Learned estimates of DFT results for possibly hypothetical materials (not simulated directly)

According to ML-r²SCAN, the (012) facet of CaAu10Ga2 (Fmmm) has a WF of 4.60 eV.
At the ML-RPBE level, the (10-11) facet of PtSn (P6_3/mmc) shows a WF of 4.43 eV.
At the ML-r²SCAN level, the (0001) facet of W3N2 (P6_3/mmc) shows a WF of 6.09 eV.
At the ML-r2SCAN+rVV10 level, the (10-10) facet of YHo2GeTe2 (P3m1) shows a WF of 3.54 eV.
At the ML-r²SCAN level, the (001) surface of La2Co4Ge3Sb (P4mm) shows a WF of 2.08 eV.
According to ML-r²SCAN, the (111) facet of Yb3Ga5 (Cmcm) has a WF of 3.47 eV.
According to ML-r²SCAN, the (100) facet of Mg6Ti2As5Se4 (Pm) has a WF of 4.68 eV.
At the ML-r²SCAN level, the (210) facet of ZrTe4 (P4/mcc) shows a WF of 4.62 eV.
At the ML-r²SCAN level, the (010) facet of PtRhAl (Cmcm) shows a WF of 5.01 eV.
According to ML-r²SCAN, the (001) facet of HoTa4Os5 (C2/m) has a WF of 3.36 eV.
According to ML-r²SCAN, the (10-110) facet of Pb5C4O (R-3m) has a WF of 3.93 eV.
At the ML-PBEsol level, the (0001) facet of AcVGe3 (P6_3/mmc) shows a WF of 3.44 eV.